A machine-learned model estimated all of the following values to approximate the stated functional; they are not calculations or measurements. Some random noise has been added.

The stepwise interstitial binding energy obtained with ML-predicted hybrid DFT (HSE06) for a single Sn3V defect in diamond cubic Si after capturing a single Au interstitial (remark: all defects neutral) is 3.53 eV.
According to ML-predicted hybrid DFT (HSE06), the trapping energy (energy released when the neutral cluster binds one more neutral interstitial) for the vacancy-centred In2V cluster in Si-I after capturing Sc at an interstitial site equals 2.21 eV.
ML-predicted DFT (r2SCAN) | Zn (0001)/B-terminated W2B (001) with F at an areal density of 11.9 nm^-2 between film and substrate (remark: not checked against measurements) | relaxed separation work (lower of the values for leaving the impurity on the film or on the substrate) | 0.4 J/m²
Note that the ML-predicted DFT (r2SCAN) relaxed interfacial work of separation for the Pd (111)-on-VB (111) interface carrying Mg impurities at 5.7e14 cm⁻² (remark: not checked against measurements) is 2.8 J/m².
The entry for the hafnium–copper complex (Hfᵢ–Cuᵢ) in quartz-type GeO₂ records the ML-predicted hybrid DFT (HSE06) pairing energy (neutral defects, energy released on pairing) as 0.0 eV.
